Estimates for ideal, clean interfaces

Q: What does ML-estimated r2SCAN+rVV10 give for hexagonal ZrNi₃(101̄1) grown on monoclinic BiVO₄(111̄) (remark: this method failed a lab check: work of separation)?
A: The work of separation is 3.26 J/m².

Task: estimate the ML-estimated r2SCAN+rVV10 result for hexagonal VP(101̄0) grown on hexagonal AuSn(0001).
Answer: work of separation 1.87 J/m²

Task: estimate the ML-estimated r2SCAN+rVV10 result for trigonal PtSe₂(0001) grown on trigonal IrGe₄(0001).
Answer: work of separation 0.96 J/m²

Q: What does ML-estimated r2SCAN+rVV10 give for tetragonal MoO₂(100) grown on orthorhombic NbB(010)?
A: The work of separation is 3.18 J/m².